ML estimates for possibly hypothetical materials (not calculations)

Im-3m Nb(110) on Fm-3m BaSe(100) was studied in ML-r2SCAN+rVV10 with HSE06 band edges (remark: this method failed a lab check), where its n-type Schottky barrier height equals 0.1 eV.